Neural-network predictions for possibly hypothetical materials.

When a neutral missing nitrogen atom in Zr8O3N2 (C2/m) (under nitrogen-rich conditions) is calculated with ML-r²SCAN, the formation energy is 3.71 eV.

We ran ML-r2SCAN+rVV10 on the Ti-terminated Ti5Si3(0001)–Sb(0001) interface (remark: this method failed a lab check) and found that its W_sep is 1.94 J/m².

We ran ML-r²SCAN on the a-SiO2/a-HfO2 interface with B–Ge oxide interlayer (cation ratio 75:25) (remark: a learned potential made the glass; this method failed a lab check; the HfO2 is largely crystalline) and found that its V_th shift is -0.151 V.

When Ta0.54Mg0.46Ox glass is calculated with ML-r2SCAN+rVV10 (remark: a learned potential made the glass), the elastic modulus is 109 GPa.